* Y2NiSiO6 (space group P2_1, No. 4): ML-r2SCAN+U bulk modulus 157 GPa